Estimated by a model fitted to DFT

| Formula | Functional | Remark | Work of separation [J/m²] |
|---|---|---|---|
| K(111) (Im-3m) on Hf5Si3(0001) (P6_3/mcm) | estimated r²SCAN+rVV10 | - | 1.12 |
| CuAl(11-2) (C2/m) on HfB2(10-11) (P6/mmm) | estimated r²SCAN+rVV10 | - | 3.27 |
| Fe(100) (Im-3m) on Ca4Al6O13(100) (I-43m) | estimated r²SCAN+rVV10 | this method failed a lab check: work of separation | 0.82 |
| TiSi(210) (Pnma) on Al2O3(01-12) (R-3c) | estimated r²SCAN+rVV10 | this method failed a lab check: work of separation | 1.45 |
| MoO2(10-1) (P2_1/c) on YMg(111) (Pm-3m) | estimated r²SCAN+rVV10 | - | 3.67 |
| Cr3C2(001) (Pnma) on Cs2PtC2(10-10) (P-3m1) | estimated r²SCAN+rVV10 | this method failed a lab check: work of separation | 0.85 |
| Er(0001) (P6_3/mmc) on Ti3InN(111) (Pm-3m) | estimated r²SCAN+rVV10 | - | 3.44 |
| YSi2(10-10) (P6/mmm) on WB(112) (I4_1/amd) | estimated r²SCAN+rVV10 | - | 2.67 |
| I4/m Ga2Te5(100) on I4/mmm Ca4As2O(101) | estimated r²SCAN+rVV10 | - | 0.7 |
| CoGa3(111) (P4_2/mnm) on ZrNi3(0001) (P6_3/mmc) | estimated r²SCAN+rVV10 | - | 3.28 |
| LaNbO4(22-1) (C2/c) on Ga2Te5(100) (I4/m) | estimated r²SCAN+rVV10 | - | 0.59 |
| Au(111) (Fm-3m) on BaMg2Bi2(0001) (P-3m1) | estimated r²SCAN+rVV10 | this method failed a lab check: work of separation | 1.36 |
| P-421m BaS3(001) on Cmcm CaPtO3(001) | estimated r²SCAN+rVV10 | - | 0.75 |
| Ta(100) (Im-3m) on InGaAs2(001) (P-4m2) [zincblende (100)] | estimated r²SCAN+rVV10 | this method failed a lab check: work of separation | 3.09 |
| Bi(0001) (R-3m) on LaOF(100) (P4/nmm) | estimated r²SCAN+rVV10 | this method failed a lab check: work of separation | 0.37 |
| SiB3(100) (Imma) on AlSb(100) (F-43m) | estimated r²SCAN+rVV10 | - | 2.6 |
| Ni3Sn4(001) (C2/m) on AlP(100) (F-43m) | estimated r²SCAN+rVV10 | this method failed a lab check: work of separation | 1.39 |
| Ge2As2Te5(0001) (P-3m1) on Li2Te(111) (Fm-3m) | estimated r²SCAN+rVV10 | - | 0.3 |
| Ag2ZnSnS4(001) (I-42m) on CaI2(0001) (P-3m1) | estimated r²SCAN+rVV10 | - | 0.28 |
| Ni3Si(110) (Pm-3m) on Al2O3(11-23) (R-3c) | estimated r²SCAN+rVV10 | this method failed a lab check: work of separation | 2.23 |
| Ni3Si(100) (Pm-3m) on BaS3(001) (P-42_1m) | estimated r²SCAN+rVV10 | this method failed a lab check: work of separation | 3.5 |
| ZnSiO3(110) (C2/c) on BaSe(100) (Fm-3m) | estimated r²SCAN+rVV10 | - | 0.89 |
| YbIn(110) (Pm-3m) on V6Si5(011) (Ibam) | estimated r²SCAN+rVV10 | - | 2.26 |
| P-3m1 CaZn2As2(0001) on R-3m Sr2NI(0001) | estimated r²SCAN+rVV10 | - | 0.25 |